{"compound": "Ru2TiP3", "space_group": "C2/m, No. 12", "method": "ML-r2SCAN+rVV10", "bulk modulus B [GPa]": 195}
{"compound": "Ti4N3As", "space_group": "P6_3/mmc, No. 194", "method": "ML-r2SCAN", "bulk modulus B [GPa]": 232}